Surrogate-model predictions

{"formula": "baddeleyite (ZrO2)", "case": "nearest-neighbour configuration of K at a site normally held by Zr and an extra C atom between lattice sites", "xc": "surrogate HSE06", "energy released by the reaction K_Zr(-3) + C_i(-1) → K_Zr–C_i(-4) [eV]": -0.01}
{"formula": "InGaZnO4", "sg": "P2/m", "case": "nearest-neighbour configuration of interstitial O and the Y-on-Zn substitution, an ordered alloy", "xc": "ML-predicted HSE06", "remark": "shallow levels aren't counted", "position of the +1/-1 level above the VBM [eV]": 2.08}